Surrogate-model predictions

- wurtzite ZnO (P63mc), C on Zn's site next to a vacancy of O: ML-HSE06 Eb (energy released on pairing) for C_Zn^2+ + Vac_O^0 -> (C_Zn–Vac_O)^2+ 0.71 eV
- 4H-silicon carbide, (Mg_C–Ga_Si) defect complex: ML-predicted HSE06 (remark: shallow levels aren't counted) (1-/2-) CTL above the VBM 2.23 eV
- hafnon (hafnium silicate), (Zn_Hf–O_Hf) defect complex: ML-predicted HSE06 (remark: shallow levels aren't counted) (0/1-) CTL above the VBM 1.56 eV
- β-Si3N4 (P63/m), B on Si's site next to Cd on Si's site: surrogate HSE06 Eb (energy released on pairing) for B_Si^0 + Cd_Si^1- -> (B_Si–Cd_Si)^1- 0.87 eV
- germanium, (Mg_Ge–In_Ge) defect complex: estimated HSE06 Eb (energy released on pairing) for In_Ge^1- + Mg_Ge^2- -> (In_Ge–Mg_Ge)^3- -0.93 eV
- monoclinic zirconium dioxide (P21/c, No. 14), (Be_i–Sr_Zr) defect complex: ML-HSE06 (remark: shallow levels aren't counted) (0/2-) CTL above the VBM 4.67 eV
- zircon-type ZrSiO4, migration of the Ag interstitial, +2 charge state: ML-r2SCAN migration barrier 0.27 eV
- monoclinic hafnia, (Ta_Hf–Na_Hf) defect complex: ML-estimated HSE06 Eb (energy released on pairing) for EF = Ev + Eg/2 0.92 eV
- wurtzite AlN (P63mc), Mn on Al's site next to Zr on Al's site: estimated HSE06 Eb (energy released on pairing) for Mn_Al^1- + Zr_Al^0 -> (Mn_Al–Zr_Al)^1- 0.49 eV
- hexagonal lanthana (P-3m1, No. 164), (Ca_La–Ag_La) defect complex: ML-predicted HSE06 Eb (energy released on pairing) for neutral pair from neutral constituents 0.69 eV
- gallium phosphide, (Ge_Ga–Ag_Ga) defect complex: ML-predicted HSE06 Eb (energy released on pairing) for Ag_Ga^0 + Ge_Ga^1+ -> (Ag_Ga–Ge_Ga)^1+ 0.17 eV
- C (Fd-3m), Al on C's site next to interstitial N: surrogate HSE06 Eb (energy released on pairing) for p-type limit, EF = Ev 2.41 eV
- IGZO (P2/m, No. 10), (Vac_Ga–Hf_Zn) defect complex, chemically ordered alloy: estimated HSE06 Eb (energy released on pairing) for Hf_Zn^2+ + Vac_Ga^0 -> (Hf_Zn–Vac_Ga)^2+ 0.46 eV
- indium phosphide, (La_In–Cd_In) defect complex: ML-predicted HSE06 Eb (energy released on pairing) for Cd_In^1- + La_In^0 + h⁺ -> (Cd_In–La_In)^0 0.14 eV
- YF3 (Pnma), Te migration by the interstitial mechanism, orthorhombic, charge 0: estimated r2SCAN migration barrier 0.64 eV
- bixbyite In2O3 (Ia-3), Mg on In's site next to Y on In's site: surrogate HSE06 Eb (energy released on pairing) for Mg_In^1+ + Y_In^0 -> (Mg_In–Y_In)^1+ 0.21 eV
- cadmium telluride, migration of the Se interstitial, neutral: ML-estimated HSE06 migration barrier 0.66 eV
- silicon, (Fe_i–P_Si) defect complex: ML-HSE06 Eb (energy released on pairing) for n-type limit, EF = Ec 0.01 eV
- ordered Hf0.5Zr0.5O2 (Pc, No. 7), (O_i–Fe_Zr) defect complex, chemically ordered alloy: ML-HSE06 Eb (energy released on pairing) for Fe_Zr^3- + O_i^2- -> (Fe_Zr–O_i)^5- -0.18 eV
- rhombohedral LAO, (Si_La–As_O) defect complex: estimated HSE06 (remark: shallow levels aren't counted) (2+/1+) CTL above the VBM 2.26 eV
- cubic Sc2O3 (Ia-3), C on O's site next to La on Sc's site: estimated HSE06 (remark: shallow levels aren't counted) (2+/1+) CTL above the VBM 2.95 eV
- WC-type tantalum nitride, vacancy-mediated K diffusion on the Ta sublattice: surrogate r2SCAN migration barrier 3.99 eV
- quartz-type germania, (Na_Ge–La_Ge) defect complex: ML-HSE06 Eb (energy released on pairing) for La_Ge^1- + Na_Ge^2- -> (La_Ge–Na_Ge)^3- -0.03 eV
- α-Al2O3 (R-3c), Si on Al's site next to interstitial Be: estimated HSE06 Eb (energy released on pairing) for Si_Al^1+ + Be_i^2+ -> (Si_Al–Be_i)^3+ -0.74 eV
- YOF (R-3m), Zr migration by the interstitial mechanism, rhombohedral, charge +4: ML-estimated r2SCAN migration barrier 2.38 eV
- gallium nitride, (Y_Ga–Li_Ga) defect complex: estimated HSE06 (remark: shallow levels aren't counted) (1+/0) CTL above the VBM 0.11 eV
- gallium antimonide, migration of the Mo interstitial, +1 charge state: ML-predicted r2SCAN migration barrier 1.05 eV
- α-tin monoxide, (Cl_i–Li_Sn) defect complex: surrogate HSE06 Eb (energy released on pairing) for Li_Sn^1- + Cl_i^1+ -> (Li_Sn–Cl_i)^0 1.08 eV
- beta-Ga2O3 (C2/m), Li on Ga's site next to Sb on Ga's site: ML-HSE06 (remark: shallow levels aren't counted) (1+/0) CTL above the VBM 0.94 eV
- h-boron nitride (P63/mmc, No. 194), (Ba_B–Al_B) defect complex: estimated HSE06 (remark: shallow levels aren't counted) (1+/0) CTL above the VBM 1.76 eV
- rock salt zirconium nitride, vacancy-mediated Pd diffusion on the N sublattice: ML-r2SCAN migration barrier 3.56 eV
- gallium arsenide, (H_i–Nb_Ga) defect complex: ML-estimated HSE06 Eb (energy released on pairing) for Nb_Ga^1+ + H_i^1- -> (Nb_Ga–H_i)^0 0.98 eV